Estimates from a network trained on simulations for possibly hypothetical materials (not calculations).

| Formula | Space group | Method | Birefringence at 589 nm |
|---|---|---|---|
| LiCaScF6 | Cmc21 | ML-r2SCAN shifted to the HSE06 gap | 0.0189 |
| CsAcPdO3 | No. 12 | ML-r2SCAN shifted to the HSE06 gap | 0.35 |
| Rb2CuBeBr6 | No. 164 | ML-r2SCAN+rVV10 shifted to the HSE06 gap | 0.45 |
| C20H18PdAs2O10 | No. 2 | ML-r2SCAN+rVV10 shifted to the HSE06 gap | 0.36 |
| RbCsMoS4 | No. 11 | ML-r2SCAN+rVV10 shifted to the HSE06 gap | 0.086 |
| CdPd2I5Cl | No. 190 | ML-r2SCAN+rVV10 shifted to the HSE06 gap | 0.94 |
| YScV2O8 | No. 119 | ML-r2SCAN shifted to the HSE06 gap | 0.185 |
| Fe4Sb2O9 | Cc | ML-r2SCAN+U shifted to the HSE06 gap | 0.087 |
| YIrF6 | No. 163 | ML-r2SCAN shifted to the HSE06 gap | 0.0154 |
| Ni3TiSn2(PO4)6 | No. 146 | ML-r2SCAN+U shifted to the HSE06 gap | 0.0220 |
| Ba3SiF2 | No. 70 | ML-r2SCAN+rVV10 shifted to the HSE06 gap | 0.60 |
| Ni(CH3)4(CO2)2 | No. 12 | ML-r2SCAN+U+rVV10 shifted to the HSE06 gap | 0.102 |
| MgZnCdMnTi4O12 | No. 1 | ML-r2SCAN+U shifted to the HSE06 gap | 0.116 |
| Y14F18ClTa3O4 | No. 2 | ML-r2SCAN+rVV10 shifted to the HSE06 gap | 0.81 |
| C12H8Br2MnN4 | Pnnm | ML-r2SCAN+rVV10 shifted to the HSE06 gap | 0.34 |
| Sr2CaBe3F12 | No. 88 | ML-r2SCAN shifted to the HSE06 gap | 0.0027 |
| RuBr2Cl2 | No. 65 | ML-r2SCAN+rVV10 shifted to the HSE06 gap | 0.96 |
| RaCoP2O7 | No. 2 | ML-r2SCAN+U shifted to the HSE06 gap | 0.0227 |
| C14H10ClN3Se | No. 2 | ML-r2SCAN+rVV10 shifted to the HSE06 gap | 0.67 |
| KPt2Se2S2O3 | No. 10 | ML-r2SCAN+rVV10 shifted to the HSE06 gap | 1.06 |
| CaPuO4 | No. 65 | ML-r2SCAN shifted to the HSE06 gap | 0.64 |
| C8H10P4OSe2 | No. 5 | ML-r2SCAN+rVV10 shifted to the HSE06 gap | 0.38 |
| C16H10N4La4 | No. 2 | ML-r2SCAN+rVV10 shifted to the HSE06 gap | 0.43 |
| CsBa2Ga2F11 | I4/mmm | ML-r2SCAN shifted to the HSE06 gap | 0.0031 |
| LaBiO2Te | No. 107 | ML-r2SCAN shifted to the HSE06 gap | 0.54 |
| LaCo(CO3)2 | No. 15 | ML-r2SCAN shifted to the HSE06 gap | 0.150 |
| Rb2SeI2Cl4 | No. 87 | ML-r2SCAN+rVV10 shifted to the HSE06 gap | 1.11 |
| CsPtO4 | No. 65 | ML-r2SCAN shifted to the HSE06 gap + SOC | 1.39 |
| La5GaN6 | C2/m | ML-r2SCAN shifted to the HSE06 gap | 0.168 |
| Be2As2O7 | No. 65 | ML-r2SCAN shifted to the HSE06 gap | 0.050 |
| Sn4SCl6 | No. 12 | ML-r2SCAN+rVV10 shifted to the HSE06 gap | 0.184 |
| YBiO2Se | No. 156 | ML-r2SCAN shifted to the HSE06 gap + SOC | 0.111 |